Surrogate-model predictions for known or invented materials:

| Crystal | Space group | Case | Theory | Remark | Result |
|---|---|---|---|---|---|
| Ba2Ge5Sn3O18 | P-6 | - | ML-DFT-r2SCAN | without LO-TO splitting | ω_max(Γ) 900 cm-1 |
| Fe4BP2 | I4/mcm | - | ML-DFT-r2SCAN | - | shear elastic modulus 87 GPa |
| NaTl3H4Br8 | Amm2 | - | ML-r²SCAN+rVV10 | - | electron band mass 0.6 mₑ |
| AgZnAlF6 | P-31c | - | ML-DFT-r2SCAN | - | shear elastic modulus 18 GPa |
| In2Fe3BiRh6 | Pmc21 | - | ML-DFT-r2SCAN | - | Drude plasma frequency 3.3 eV |
| cubic ZnTe(111)B/trigonal Hf2N2S(0001) junction | - | - | ML-r²SCAN+rVV10 with HSE06 band edges | - | ΔEv (ZnTe relative to Hf2N2S) 0.7 eV |
| Nd3Al4Ga2Bi3O18 | Cc | - | ML-r²SCAN+rVV10 | - | electron band mass 0.9 mₑ |
| In0.1875Ga0.8125As0.5P0.5/Al0.5Ga0.5As0.75Sb0.25 on GaSb(001) | - | - | ML-HSE06 + spin-orbit coupling | this method failed a lab check | ΔEc (Al0.5Ga0.5As0.75Sb0.25 relative to In0.1875Ga0.8125As0.5P0.5) 0.5 eV |
| glassy SiO2-MgO-Y2O3 (46.1 mol% MgO and 4.7 mol% Y2O3, balance SiO2) | - | - | ML-DFT-HSE06 | a learned potential made the glass | estimated electronic band gap taking tail states into account 5.5 eV |
| Sc6Zn5Mg | Cmmm | - | ML-DFT-r2SCAN | - | compression modulus 75 GPa |
| TcH8As4O16 | P21 | - | ML-r²SCAN+U | - | hole eff. mass 24 mₑ |
| amorphous Si0.8Fe0.2N1.27/4H-SiC | - | - | ML-r²SCAN with hybrid band edges | a learned potential made the glass; this method failed a lab check | electron injection barrier 1.0 eV |
| glassy C0.49H0.38B0.13 (density 2.814 g/cm³) | - | - | ML-r²SCAN+rVV10 | a learned potential made the glass | Young's modulus 526 GPa |
| AlAsSb (Sb fraction 0.4375)/HgMgSe (Hg fraction 0.25) heterojunction, pseudomorphic on In0.375Ga0.625As(001) | - | - | ML-HSE06 + spin-orbit coupling | this method failed a lab check | ΔEc (Hg0.25Mg0.75Se relative to AlAs0.5625Sb0.4375) -0.7 eV |
| glassy Ta2O5-ZrO2-La2O3-TeO2 (27.9 mol% Ta2O5, 15 mol% La2O3 and 5.7 mol% TeO2, balance ZrO2) | - | - | ML-r²SCAN+rVV10 | a learned potential made the glass | Young's modulus 101 GPa |
| KNa2ScBr6 | P1 | - | ML-r²SCAN+rVV10 | - | ΔEf -1.9 eV per atom |
| Na3LiHf2S6 | C2/m | In on Hf's site | an ML model of the study of a defect (r²SCAN, against HSE06's band edges, with one trapped carrier's self-interaction removed) | further charges may be stable | defect formation enthalpy at mid-gap EF under the growth conditions most favourable to the defect 0.2 eV |
| amorphous Al2O3 with a NbZr metal gate, with 2 interfacial O atoms per nm² | - | - | ML-DFT-r2SCAN | a learned potential made the glass; this method failed a lab check | effective gate work function φm,eff 3.7 eV |
| MgSi2B12 | Pbam | - | ML-DFT-r2SCAN | - | estimated band-gap energy 1.9 eV |
| YMg6Si2 | P4/mmm | - | ML-DFT-r2SCAN | - | estimated band-gap energy 0.0 eV |
| ScMgSb | P-62m | - | ML-DFT-r2SCAN | - | Drude plasma frequency 1.7 eV |
| CuAu(101) in contact with YTaO4(010) | - | - | ML-r²SCAN+rVV10 with HSE06 band edges | - | n-SBH 1.5 eV |
| Fm-3m MgO(100) on I4/mcm BaTe2(112) | - | - | ML-r²SCAN+rVV10 with HSE06 band edges | - | ΔEv (MgO relative to BaTe2) -2.7 eV |
| orthorhombic TiSi(210) on an orthorhombic GeSe(001) substrate, coincidence cell 3 | - | - | ML-r²SCAN+rVV10 with HSE06 band edges | this method failed a lab check | n-SBH 0.8 eV |
| Bi | R-3m | dilute-limit Ga incorporation | ML-r²SCAN+rVV10 | - | impurity solution energy relative to its pure element 0.6 eV |
| F-43m BN(110) on I4/m Nb4N5(001) | - | - | ML-r²SCAN+rVV10 | this method failed a lab check | work of separation 1.4 J/m2 |
| Hg | I4/mmm | dilute S solute | ML-DFT-r2SCAN | - | impurity solution energy relative to its pure element 0.3 eV |
| TiO2(110) (P42/mnm) on top of orthorhombic Ti9Se2(010) | - | - | ML-r²SCAN+rVV10 | this method failed a lab check | work of separation 2.2 J/m2 |
| Na2AgLuF6 | Fm-3m | - | ML-DFT-r2SCAN | - | ΔEf -3.1 eV per atom |
| Na2P2S6 | P21/m | Na_i | ML-DFT-HSE06 | further charges may be stable | (0/1-) CTL above the VBM 2.6 eV |
| crystalline AlTc on amorphous Al2O3 | - | - | ML-DFT-r2SCAN | a learned potential made the glass; this method failed a lab check | effective gate work function φm,eff 4.3 eV |
| Hg0.25Cd0.75S0.8125Se0.1875/CdS0.5Se0.5 on InP(110) | - | - | ML-HSE06 + spin-orbit coupling | this method failed a lab check | ΔEv (Hg0.25Cd0.75S0.8125Se0.1875 relative to CdS0.5Se0.5) -0.1 eV |